# Neural-network predictions for real and hypothetical materials

compound & space group & system & functional & adsorption energy of H by HSE06+D4 [eV] \\
\hline
Fe6In7GaO21 & Pm & (001) surface & an ML model of the study of adsorption in HSE06+D4 (starting from r2SCAN's structures) & -0.96 \\